Estimates from a network trained on simulations for known or invented materials (not first-principles results)

We ran ML-r2SCAN+rVV10 on the (10$\bar{1}$4) surface plane of rhombohedral Ag$_2$Pt$_3$MnSe$_6$ [R$\bar{3}$m] and found that its specific surface energy is 0.77 J/m².